Estimated by a model fitted to DFT

formula & space group & system & functional & remark & result \\
\hline
tetragonal SrTiO3 & - & nearest-neighbour pair of one Mg atom in place of a host Ti atom and substitutional Cl on the O site & estimated HSE06 & - & energy released by the reaction Cl_O(+1) + Mg_Ti(0) → Cl_O–Mg_Ti(+1) 0.35 eV \\
bixbyite Sc2O3 & - & vacancy-mediated Sr_Sc (V_Sc partner), q = -4 & surrogate HSE06 & - & migration barrier 2.63 eV \\
cubic CaF2 & - & interstitial fluorine beside nickel in place of one calcium atom & estimated HSE06 & shallow levels aren't counted & (-2/-3) level measured from the valence band maximum 8.08 eV \\
wurtzite AlN & P63mc & C at a site normally held by N and O at an interstitial site on neighbouring sites & ML-estimated HSE06 & shallow levels aren't counted & ε(+1/0) referenced to the valence band edge 1.4 eV \\
wurtzite ZnO & - & As_Zn-Nb_Zn complex & ML-estimated HSE06 & - & binding energy (positive if they attract) (between neutral defects) -0.12 eV \\
bulk 2H-MoS2 & - & Ta on Mo's site next to Zn on Mo's site & estimated HSE06 & - & binding energy for all-neutral constituents 0.33 eV \\
HfO2 & Pca21 & tantalum at a hafnium site beside a carbon atom occupying a hafnium site & ML-estimated HSE06 & shallow levels aren't counted & transition level above valence band (+5/+4) 0.16 eV \\
ZrO2 & P42/nmc & La interstitial, q = +3, tetragonal & ML-r2SCAN & - & migration energy 2.27 eV \\
wurtzite GaN & P63mc & vacancy of N next to a vacancy of N & ML-predicted HSE06 & shallow levels aren't counted & E(+1/0) − E_VBM 2.48 eV \\
BN & F-43m & Co on interstitial sites, q = +1, zinc-blende & ML-estimated r2SCAN & - & rate-limiting migration barrier 1.22 eV \\
fluorite CeO2 & - & As on O's site next to Zn on Ce's site & estimated HSE06 & shallow levels aren't counted & thermodynamic +5/+3 level above the valence band 1.15 eV \\
alpha-quartz SiO2 & - & complex of substitutional As on the Si sublattice and a Hf atom occupying a Si site & surrogate HSE06 & - & neutral complex dissociation energy 0.35 eV \\